Machine-learning estimates, not calculations

{"compound": "bixbyite In2O3", "space_group": "Ia-3", "system": "complex of Hf occupying one In site and Br at a site normally held by O at nearest-neighbour separation", "method": "ML-estimated HSE06", "binding energy for all-neutral constituents [eV]": -0.55}
{"compound": "α-Al₂O₃", "space_group": "R3̄c, No. 167", "system": "pair made of interstitial vanadium and a selenium atom occupying an oxygen lattice site", "method": "ML-predicted DFT-HSE06", "binding energy Eb ((Se_{O}–vanadiumᵢ) (q = -1) formed from Se_{O} (q = 0) + vanadiumᵢ (q = -1), positive = bound) [eV]": 0.75}
{"compound": "germanium", "system": "nearest-neighbor pair of a Li_i interstitial and an extra, interstitial iron atom", "method": "ML-HSE06", "E_B (neutral) [eV]": 0.19}
{"compound": "rutile GeO2", "system": "Ga atom occupying a Ge site next to Zr replacing a Ge atom", "method": "ML-HSE06", "binding energy for all-neutral constituents [eV]": 0.11}
{"compound": "2H-MoS2", "space_group": "P63/mmc", "system": "Br substituting for S paired with Ti substituting for Mo", "method": "ML-estimated HSE06", "charge-neutral pair binding energy [eV]": 1.99}
{"compound": "monoclinic HfO2", "space_group": "P21/c", "system": "selenium in place of one oxygen atom beside magnesium replacing a hafnium atom", "method": "ML-predicted HSE06", "binding energy of the neutral pair [eV]": 3.29}
{"compound": "sphalerite ZnTe", "system": "Ti occupying one Zn site directly beside one Al atom in place of a host Zn atom", "method": "ML-HSE06", "binding energy (positive if they attract) (Al_Zn(+1) + Ti_Zn(+2) → Al_Zn–Ti_Zn(+3)) [eV]": -0.54}
{"compound": "β-Si3N4", "system": "first-neighbour pair formed by the La-on-Si substitution and interstitial O", "method": "ML-estimated HSE06", "binding energy at E_F = the valence band's top [eV]": 1.44}
{"compound": "fluorite CaF2", "system": "one O atom in an interstitial position with a single Ta atom replacing Ca as its nearest neighbour", "method": "ML-predicted HSE06", "binding energy of the complex formed via Ta_Ca(+2) + O_i(-1) → Ta_Ca–O_i(+1) [eV]": 2.95}
{"compound": "monoclinic ZrO2", "system": "Na_Zr-Te_O pair", "method": "surrogate HSE06", "pair binding energy at total charge -3 [eV]": 0.96}
{"compound": "silicon", "system": "one Li atom in place of a host Si atom and interstitial Fe side by side", "method": "ML-estimated HSE06", "binding energy (positive if they attract) (Fermi level at the valence band's top) [eV]": 1.31}
{"compound": "wurtzite AlN", "space_group": "P63mc", "system": "nearest-neighbor pair of Mn replacing an Al atom and substitutional Ge on the Al sublattice", "method": "ML-predicted HSE06", "binding energy, neutral complex from neutral partners [eV]": 3.54}